Machine-learning estimates, not calculations

[ML-predicted r2SCAN] ZrN (space group Fm-3m), Si migration by the vacancy mechanism, rock-salt, on N's site, paired with a vacancy of N: migration barrier = 4 eV
[surrogate r2SCAN] fluorite-type CoSi2 (space group Fm-3m, #225), vacancy-assisted diffusion of substitutional Zn on Si sites: migration barrier = 1.76 eV
[ML-HSE06] monoclinic ZrO2 (space group P21/c), Sc on Zr's site next to W on Zr's site: E_b (neutral defects, energy cost of separating the pair) = 3.23 eV
[estimated HSE06] A-type La2O3, interstitial Co atom next to Si replacing La: E_b ((Si_La–Co_i)^{•••} from Si_La^{•} + Co_i^{••}, energy cost of separating the pair) = 0.43 eV
[estimated r2SCAN] MgO, Lu_i diffusion, q = +3: migration barrier = 3.4 eV
[surrogate HSE06] 2H-MoS2 (space group P63/mmc), B on Mo's site next to interstitial O: E_b (E_F at midgap, energy cost of separating the pair) = 0.57 eV
[surrogate r2SCAN] Ge, vacancy-assisted diffusion of substitutional Ga on Ge sites, q = -1: migration barrier = 1.08 eV
[surrogate HSE06] hexagonal BN, interstitial Co atom next to C replacing N: E_b ((C_N–Co_i)^{×} from C_N′ + Co_i^{•}, energy cost of separating the pair) = 2.07 eV
[estimated HSE06] bixbyite Sc2O3 (space group Ia-3, #206), N_i diffusion, q = -1: migration barrier = 1.61 eV
[ML-HSE06] 4H-SiC (space group P63mc, #186), interstitial N atom next to Te replacing Si: E_b ((Te_Si–N_i)′ from Te_Si^{×} + N_i′, energy cost of separating the pair) = 0.69 eV
[ML-estimated HSE06] rutile TiO2 (space group P42/mnm, #136), N replacing O next to Ga replacing Ti: E_b ((Ga_Ti–N_O)′′ from Ga_Ti′ + N_O′, energy cost of separating the pair) = -0.1 eV
[ML-estimated HSE06] zinc-blende Si0.5Ge0.5, S replacing Si next to As replacing Si, ordered arrangement of the alloy atoms: E_b (E_F at the CBM, energy cost of separating the pair) = 0.31 eV